ML-r²SCAN+rVV10 predicts that bilayer NiTl2S4 (remark: this method failed a lab check) has a work of separation of 0.384 J/m².

ML-r²SCAN+rVV10 gives BL VGeTe₃ (remark: this method failed a lab check) a work of separation of 0.299 J/m².

ML-r²SCAN+rVV10 gives BL MnCl₃ (remark: this method failed a lab check) a work of separation of 0.203 J/m².

ML-r²SCAN+rVV10 predicts that BL NbIrSe₄ (remark: this method failed a lab check) has a work of separation of 0.352 J/m².

ML-r²SCAN+rVV10 gives bilayer CdCl2 (remark: this method failed a lab check) a work of separation of 0.181 J/m².

ML-r²SCAN+rVV10 gives bilayer PbAs2Te4 (remark: this method failed a lab check) a work of separation of 0.342 J/m².

ML-r²SCAN+rVV10 predicts that BL Sr₂FeS₃I (remark: this method failed a lab check) has a work of separation of 0.274 J/m².

ML-r²SCAN+rVV10 gives BL ScBr₃ (remark: this method failed a lab check) a work of separation of 0.179 J/m².

ML-r²SCAN+rVV10 predicts that BL CoPSe₃ (remark: this method failed a lab check) has a work of separation of 0.296 J/m².

ML-r²SCAN+rVV10 predicts that BL InSiTe₃ (remark: this method failed a lab check) has a work of separation of 0.260 J/m².

ML-r²SCAN+rVV10 predicts that BL GaNH₃I₃ (remark: this method failed a lab check) has a work of separation of 0.227 J/m².

ML-r²SCAN+rVV10 gives BL Ni₂BiTe₂ (remark: this method failed a lab check) a work of separation of 0.443 J/m².